Estimates, from a fitted model

Columns: ML-estimated bulk modulus K [GPa]; ML-estimated thermal conductivity [W/(m K)]; ML-estimated highest zone-centre phonon frequency [cm⁻¹]; ML-estimated formation enthalpy [eV/atom]; ML-estimated rigidity modulus [GPa]
tetragonal CaH₄N₂ [I4₁/acd], 32, 5.2, 3587, -0.58, 20
AlTi₂, 110, 13.2, 347, -0.31, 59
MgSm₂Se₄, 58, 1.88, 243, -1.92, 21
EuNiAl3, 75, 20.0, 329, -0.52, 49
chromium selenide bromide (CrSeBr), 19, 3.70, 294, -0.86, 17
GaAlB, 110, 78, 670, -0.05, 58
Mn₀.₁₁Co₀.₈₉, 160, 68, 279, -0.04, 80
LuRe4Si2, 250, 10.0, 424, -0.43, 100
AlLa₃O₆, 120, 2.98, 722, -3.72, 52
MoSrSe₃, 54, 1.15, 290, -1.20, 23
W0.5Mo0.5C1.007, 380, 104, 689, -0.21, 280
cubic TiC₀.₉₃₁N₀.₀₄₉ [Fm3̄m], 240, 40.5, 625, -0.99, 200
Y₂SeO₂, 110, 8.2, 443, -3.57, 65
VCu₂Al, 140, 22.6, 315, -0.11, 58
orthorhombic niobium monotelluride (NbTe) [Cmcm], 80, 10.9, 239, -0.42, 45
GdRhO3, 190, 4.78, 639, -2.45, 79
IrNdSr₂O₆, 140, 2.00, 710, -2.57, 48
AlNi2F6, 100, 5.5, 624, -2.83, 52
CeSb2O, 67, 3.94, 338, -1.80, 31
Al₀.₈Co₃.₁₆Fe₃.₁₆W₀.₈₈, 200, 24.6, 350, -0.12, 90
TiNiTeO₆, 180, 5.6, 812, -1.91, 90
GaS3, 23, 3.12, 484, -0.60, 15
Sr₀.₀₅Zn₀.₉₅F₂, 100, 4.19, 518, -2.72, 34
Ru₄LaS₁₂, 110, 4.75, 461, -0.79, 60